Estimated by a model fitted to DFT

Fm-3m VN(100) on I-42m Cu2ZnGeSe4(001) by ML-estimated r2SCAN+rVV10 (remark: this method failed a lab check: work of separation) => work per unit area to separate the interface into two free surfaces 0.86 J/m²
rhombohedral PtTe(0001)/indium monoselenide (0001) [P63/mmc] by ML-estimated r2SCAN+rVV10 (remark: this method failed a lab check: work of separation) => work per unit area to separate the interface into two free surfaces 0.37 J/m²
P-3m1 Ta2C(01-11) on Pnma Co2Si(001) by ML-estimated r2SCAN+rVV10 => work per unit area to separate the interface into two free surfaces 4.01 J/m²
orthorhombic palladium monogermanide (011)/tetragonal molybdenum disilicide (101) by ML-estimated r2SCAN+rVV10 => work per unit area to separate the interface into two free surfaces 2.27 J/m²
L12 ScRh3(110)/tetragonal barium peroxide (001) by ML-estimated r2SCAN+rVV10 (remark: this method failed a lab check: work of separation) => work per unit area to separate the interface into two free surfaces 3.16 J/m²
P4/mbm YB4(001) on Im-3m Li(110) by ML-estimated r2SCAN+rVV10 => work per unit area to separate the interface into two free surfaces 3.14 J/m²
hexagonal yttrium diboride (11-20)/cubic LaRh2(100) by ML-estimated r2SCAN+rVV10 => work per unit area to separate the interface into two free surfaces 3.15 J/m²
3C-Ag(111)/orthorhombic Ru5Si3(010) by ML-estimated r2SCAN+rVV10 => work per unit area to separate the interface into two free surfaces 2.55 J/m²
hexagonal LaGa2(0001)/rhombohedral RbNdO2(0001) by ML-estimated r2SCAN+rVV10 (remark: this method failed a lab check: work of separation) => work per unit area to separate the interface into two free surfaces 0.72 J/m²
cubic scandium trialuminide (110)/monoclinic lead sesquioxide (10-1) by ML-estimated r2SCAN+rVV10 (remark: this method failed a lab check: work of separation) => work per unit area to separate the interface into two free surfaces 4.36 J/m²
hexagonal Pt2Si3(0001)/orthorhombic Ag2GeS3(010) by ML-estimated r2SCAN+rVV10 (remark: this method failed a lab check: work of separation) => work per unit area to separate the interface into two free surfaces 1.61 J/m²
orthorhombic yttrium monosilicide (001)/tetragonal Th2N2Te(101) by ML-estimated r2SCAN+rVV10 (remark: this method failed a lab check: work of separation) => work per unit area to separate the interface into two free surfaces 1.21 J/m²
titanium nitride (001)/Al-ended 312 MAX-type titanium aluminum carbide 312 (0001) interface by ML-estimated r2SCAN+rVV10 (remark: this method has passed no lab check, and failed one on pairs that react) => reversible work per unit area to separate the interface into two free surfaces 1.43 J/m²
Immm V3B4(112) on Ibam Ba2ZnAs2(010) by ML-estimated r2SCAN+rVV10 (remark: this method failed a lab check: work of separation) => work per unit area to separate the interface into two free surfaces 1.16 J/m²
body-centered cubic tungsten(100)/CrB-type nickel monoboride (010) by ML-estimated r2SCAN+rVV10 => work per unit area to separate the interface into two free surfaces 4.21 J/m²
Pm-3n V3Sb(110) on Pm-3m MgAu(110) by ML-estimated r2SCAN+rVV10 => work per unit area to separate the interface into two free surfaces 2.9 J/m²